Estimates, from a fitted model

compound | ML-estimated E_g [eV]
ZnMoSCl2 = 2.10
BaZn2P0.4As1.6 = 0.40
Al4 Ca2 Ge1 S14 Si2 = 3.55
SrZnS0.03O0.97Se = 3.00
F9 I1 N2 Re2 = 2.47
CaGa3.95Al0.05S7 = 3.52
Ag3 As2 Er1 S8 = 1.90
SrNaBSe3 = 2.91
LaMg2H7Pt0.99Pd0.01 = 1.36
Ca2 Sb2 Se5 = 1.19
Br3 Rh1 = 1.50
VBr0.3Cl2.7 = 2.02
Cu2ZnSn0.53Ge0.47S4 = 1.74
Ca4 H9 Rb1 = 4.25
Hg1 O7 Sr1 V2 = 2.71
Hf0.69Ti0.31Se2 = 0.43